amorphous Si57Mo43 oxide
functional: ML-r2SCAN meta-GGA
remark: a learned potential made the glass
DC dielectric constant: 6.48

Hf0.81Zr0.14Ba0.05O1.95 glass
functional: ML-r2SCAN meta-GGA
remark: a learned potential made the glass
DC dielectric constant: 19.2

amorphous Sn54In30Ga16 oxide
functional: ML-r2SCAN meta-GGA
remark: a learned potential made the glass
DC dielectric constant: 14.7

Ga0.8Si0.14Y0.06O1.57 glass
functional: ML-r2SCAN meta-GGA
remark: a learned potential made the glass
DC dielectric constant: 10.5

Ta0.49Bi0.32Al0.19O1.99 glass
functional: ML-r2SCAN meta-GGA
remark: a learned potential made the glass
DC dielectric constant: 19.6

Ta0.59Al0.31Ti0.1O2.14 glass
functional: ML-r2SCAN meta-GGA
remark: a learned potential made the glass
DC dielectric constant: 14.9

Pb0.63H0.37 glass (mass density 2.048 g cm⁻³)
functional: ML-r2SCAN meta-GGA
remark: a learned potential made the glass
DC dielectric constant: 21.7

amorphous In68Ge17Sn15 oxide
functional: ML-r2SCAN meta-GGA
remark: a learned potential made the glass
DC dielectric constant: 14.8

Sc0.25Ga0.05H0.7 glass
functional: ML-r2SCAN meta-GGA
remark: a learned potential made the glass
DC dielectric constant: 14.9

Si0.78Mg0.22O1.78 glass
functional: ML-r2SCAN meta-GGA
remark: a learned potential made the glass
DC dielectric constant: 4.96

SiMgOxNy glass (Si:Mg = 96:4, O:N = 78:22)
functional: ML-r2SCAN meta-GGA
remark: a learned potential made the glass
DC dielectric constant: 4.96

amorphous La45Mo30Nb25 oxide
functional: ML-r2SCAN meta-GGA
remark: a learned potential made the glass
DC dielectric constant: 18.9

amorphous Ga91Sn9 oxide
functional: ML-r2SCAN meta-GGA
remark: a learned potential made the glass
DC dielectric constant: 11.6

amorphous Hf30Mg26Al24Ti20 oxynitride with 28% N
functional: ML-r2SCAN meta-GGA
remark: a learned potential made the glass
DC dielectric constant: 17.4

Hf0.6K0.21Si0.19O1.685 glass
functional: ML-r2SCAN meta-GGA
remark: a learned potential made the glass
DC dielectric constant: 12.3

Zr0.7K0.15Ti0.15O1.775 glass
functional: ML-r2SCAN meta-GGA
remark: a learned potential made the glass
DC dielectric constant: 20.9

amorphous Ge60In13Se27
functional: ML-r2SCAN meta-GGA
remark: a learned potential made the glass
DC dielectric constant: 25.2

amorphous Nb52Pb48 oxide
functional: ML-r2SCAN meta-GGA
remark: a learned potential made the glass
DC dielectric constant: 24.2

Ge0.37Nb0.35Si0.28O2.175 glass
functional: ML-r2SCAN meta-GGA
remark: a learned potential made the glass
DC dielectric constant: 8.1

Al0.67Hf0.14Si0.11Y0.08O1.625 glass
functional: ML-r2SCAN meta-GGA
remark: a learned potential made the glass
DC dielectric constant: 10.1

As0.14Sb0.17Se0.1S0.59 glass
functional: ML-r2SCAN meta-GGA
remark: a learned potential made the glass
DC dielectric constant: 13.2

K0.34Si0.29Al0.19Mg0.18O1.215 glass
functional: ML-r2SCAN meta-GGA
remark: a learned potential made the glass
DC dielectric constant: 6.90

amorphous Si25Al7Te68
functional: ML-r2SCAN meta-GGA
remark: a learned potential made the glass
DC dielectric constant: 11.4

non-crystalline Ni0.69Zr0.31 (mass density 2.315 g cm⁻³)
functional: ML-r2SCAN meta-GGA
remark: a learned potential made the glass
DC dielectric constant: 17.5

Zr0.58La0.22Ti0.11Si0.09O1.89 glass
functional: ML-r2SCAN meta-GGA
remark: a learned potential made the glass
DC dielectric constant: 22.1

amorphous Zr94Ni6 oxide
functional: ML-r2SCAN meta-GGA
remark: a learned potential made the glass
DC dielectric constant: 24.0

amorphous Al52Sb27Ta21 oxynitride with 5% N
functional: ML-r2SCAN meta-GGA
remark: a learned potential made the glass
DC dielectric constant: 13.2

Zn0.69Si0.27In0.04O1.29 glass
functional: ML-r2SCAN meta-GGA
remark: a learned potential made the glass
DC dielectric constant: 9.9

amorphous Si36Se29Te35
functional: ML-r2SCAN meta-GGA
remark: a learned potential made the glass
DC dielectric constant: 8.2

SiAlOxNy glass (Si:Al = 64:36, O:N = 52:48)
functional: ML-r2SCAN meta-GGA
remark: a learned potential made the glass
DC dielectric constant: 7.7

Si0.49Al0.29Zr0.22O1.855 glass
functional: ML-r2SCAN meta-GGA
remark: a learned potential made the glass
DC dielectric constant: 7.5

Si0.42B0.3Zn0.28O1.57 glass
functional: ML-r2SCAN meta-GGA
remark: a learned potential made the glass
DC dielectric constant: 5.58